Machine-learning estimates, not calculations

{"compound": "hexagonal TaSi₂(0001) deposited on trigonal PtTe₂(0001)", "method": "estimated r2SCAN+rVV10", "W_sep [J/m^2]": 1.22}
{"compound": "orthorhombic PtGe(001) deposited on cubic MgS(100)", "method": "estimated r2SCAN+rVV10", "remark": "this method failed a lab check: work of separation", "W_sep [J/m^2]": 0.69}
{"compound": "orthorhombic Sr₃SiO(100) deposited on orthorhombic Sr₃GeO(100)", "method": "estimated r2SCAN+rVV10", "W_sep [J/m^2]": 1.61}
{"compound": "cubic Ca(100) deposited on hexagonal NiSb(101̄1)", "method": "estimated r2SCAN+rVV10", "W_sep [J/m^2]": 2.12}
{"compound": "cubic RuAl(100) deposited on tetragonal InGaAs₂(001) [zincblende (100)]", "method": "estimated r2SCAN+rVV10", "remark": "this method failed a lab check: work of separation", "W_sep [J/m^2]": 3.97}
{"compound": "orthorhombic Mo₂C(010) deposited on monoclinic LiTa₃O₈(010)", "method": "estimated r2SCAN+rVV10", "remark": "this method failed a lab check: work of separation", "W_sep [J/m^2]": 2.93}
{"compound": "cubic PrPt₂(111) deposited on tetragonal CuAu(101)", "method": "estimated r2SCAN+rVV10", "W_sep [J/m^2]": 2.77}
{"compound": "hexagonal VP(101̄0) deposited on tetragonal Nb₃Si₂(100)", "method": "estimated r2SCAN+rVV10", "W_sep [J/m^2]": 3.17}